Formula; Symmetry; Theory; Result
orthorhombic NiMnCoB2O6; Pnn2, orthorhombic; ML-r2SCAN; ferromagnetic stabilization energy relative to the lowest competing magnetic order -36 meV per magnetic atom
cubic Ga16Co7Ti6; Fm-3m, cubic; ML-r2SCAN; magnitude of the spin polarization at the Fermi level 4.4 %